Estimated by a model fitted to DFT

| Crystal | Method | Remark | Interfacial work of separation [J m⁻²] |
|---|---|---|---|
| WB (001) on top of TaB2 (10-11) | ML-estimated r2SCAN+rVV10 | - | 3.8 |
| Fm-3m Co2FeAl(100) on Im-3m Na(110) | ML-estimated r2SCAN+rVV10 | - | 1.32 |
| BaAg2 (121) on top of SnSe (100) [Pnma] | ML-estimated r2SCAN+rVV10 | this method failed a lab check: work of separation | 0.9 |
| Cu3Au (111)–C-terminated Ti3AlC (001) interface | ML-estimated r2SCAN+rVV10 | this method has passed no lab check, and failed one on pairs that react | 2.81 |
| NbPd3 (112) on top of Ag (110) | ML-estimated r2SCAN+rVV10 | - | 2.58 |
| MoSe2 (0001) on top of SrF2 (110) | ML-estimated r2SCAN+rVV10 | - | 0.31 |
| Fm-3m PtSn2(111) on R32 Ni3S2(21-31) | ML-estimated r2SCAN+rVV10 | - | 0.86 |
| ScNi2 (100) on top of PtTe2 (0001) | ML-estimated r2SCAN+rVV10 | - | 2.21 |
| LiTaO3 (11-20) on top of TlF (100) | ML-estimated r2SCAN+rVV10 | - | 0.36 |
| Pm-3m PdCu3(100) on I-43d Y2C3(100) | ML-estimated r2SCAN+rVV10 | - | 2.61 |
| Ir (111) on top of Ni (100) | ML-estimated r2SCAN+rVV10 | - | 5.44 |
| ZnGa2O4 (100) on top of Sr2Ta2O7 (010) | ML-estimated r2SCAN+rVV10 | - | 0.91 |